YSc3O6 in Ia-3, no. 206, C substitutional on O (CO), in the growth that favours it most by ML-r²SCAN with HSE06 band edges (remark: further charges may be stable) -> ΔHf (EF = E_VBM + Eg/2) 3.47 eV